Estimated by a model fitted to DFT

Formula & Symmetry & System & Theory & Result \\
\hline
tetragonal SrTiO3 & I4/mcm & I_O-N_i complex & ML-predicted HSE06 & energy lowering upon pairing, I_O(+1) + N_i(+3) → I_O–N_i(+4) -0.1 eV \\
4H-SiC & - & +2 state of Zr_int & ML-HSE06 & activation energy for migration 2.55 eV \\